Machine-learning estimates, not calculations

When interstitial Ga (Gaᵢ) diffusion in carbon (Fd3̄m, #227) (diamond-cubic, triply positive) is calculated with ML-hybrid DFT (HSE06), the migration barrier is 2.26 eV.
When F on O's site next to Li on In's site in bixbyite In2O3 (Ia-3) is calculated with ML-predicted hybrid DFT (HSE06), the complex binding energy (positive means attraction) for F_O[+1] + Li_In[+1] → (F_O-Li_In)[+2] is 0.33 eV.
When the H–Fe complex (Hᵢ–Feᵢ) in silicon-I is calculated with ML-predicted hybrid DFT (HSE06) (remark: shallow levels aren't counted), the (0/+1) defect level above the top of the valence band is 0.05 eV.
We ran ML-estimated DFT (r2SCAN) on interstitial Se (Seᵢ) diffusion in gallium(III) oxide (C2/m, #12) (β-phase, net charge 0) and found that its migration barrier is 0.33 eV.
When In on Hf's site next to a vacancy of Hf in monoclinic HfO2 (P21/c) is calculated with surrogate hybrid DFT (HSE06), the complex binding energy (positive means attraction) for neutral defects is 0.8 eV.
We ran ML-estimated hybrid DFT (HSE06) on Ta on Hf's site next to W on Hf's site in HfZrO4 (Pc) (an ordered alloy) and found that its complex binding energy (positive means attraction) for neutral defects is 0.22 eV.
When the Fe–Cl complex (Feᵢ–Cl_O) in baddeleyite (zirconium dioxide) is calculated with surrogate hybrid DFT (HSE06), the complex binding energy (positive means attraction) for Cl_O[+1] + Feᵢ[+2] → (Cl_O-Feᵢ)[+3] is -0.14 eV.
When interstitial Sb (Sbᵢ) diffusion in zinc telluride (F4̄3m, #216) (zinc-blende, singly positive) is calculated with ML-DFT (r2SCAN), the migration barrier is 0.62 eV.
When the H–Be complex (Hᵢ–Beᵢ) in h-boron nitride is calculated with estimated hybrid DFT (HSE06), the complex binding energy (positive means attraction) for Fermi level in the middle of the gap is 3.57 eV.
We ran estimated hybrid DFT (HSE06) on B on Ga's site next to W on Ga's site in zinc-blende GaP (F-43m) (remark: shallow levels aren't counted) and found that its (0/+1) defect level above the top of the valence band is 1.43 eV.
When the Sn–P complex (Sn_Sc–P_Sc) in C-type scandia is calculated with ML-predicted hybrid DFT (HSE06) (remark: shallow levels aren't counted), the (−1/+1) defect level above the top of the valence band is 4.19 eV.
When interstitial B (Bᵢ) diffusion in magnesia (Fm3̄m, #225) (rock-salt, singly positive) is calculated with ML-predicted DFT (r2SCAN), the migration barrier is 2.08 eV.